Rough figures, taken from calculations and perturbed at random

According to approximate HSE, v_N–Ge_Si in β-silicon nitride has an association energy ((Ge_Si–v_N)⁺ from Ge_Si⁰ + v_N⁺, positive means attraction) of 1.38 eV.
According to approximate r²SCAN, interstitial Mn (Mnᵢ) diffusion in zincblende zinc selenide (+2 charge state, unpaired electrons: 5) has a three-dimensional migration energy of 1.35 eV.